ML estimates for known or invented materials.

Calculations on amorphous Ge13Te83Se4 with ML-r²SCAN+D3 (remark: a learned potential made the glass) yield a predicted band gap (tail states excluded) of 0.94 eV.
Calculations on melt-quenched amorphous S₀.₆₃Ge₀.₂₉Ga₀.₀₈ with ML-r²SCAN+D3 (remark: a learned potential made the glass) yield a predicted band gap (tail states excluded) of 2.18 eV.
Calculations on melt-quenched amorphous Si₀.₇₃In₀.₁₉Sb₀.₀₈ with ML-r²SCAN+D3 (remark: a learned potential made the glass) yield a predicted band gap (tail states excluded) of 1.52 eV.
Calculations on amorphous Al69Sc31 oxynitride with 12% N with ML-r2SCAN (remark: a learned potential made the glass) yield a predicted electronic band gap taking tail states into account of 3.43 eV.
Calculations on amorphous Ti39Si38Sc23 oxide with ML-HSE06 (remark: a learned potential made the glass) yield a predicted electronic band gap taking tail states into account of 4.43 eV.
Calculations on melt-quenched amorphous As₀.₄₅Se₀.₃₆Ga₀.₁₉ with ML-HSE06 (remark: a learned potential made the glass) yield a predicted band gap (tail states excluded) of 1.93 eV.
With ML-HSE06, we obtain for melt-quenched amorphous Te₀.₃₉Ge₀.₂₈Se₀.₂₅As₀.₀₈ (remark: a learned potential made the glass) a predicted band gap (tail states excluded) of 1.52 eV.
With ML-HSE06, we obtain for melt-quenched amorphous Si₀.₅₈La₀.₂₁Al₀.₁₄Y₀.₀₇Ox (remark: a learned potential made the glass) a predicted electronic band gap taking tail states into account of 5.76 eV.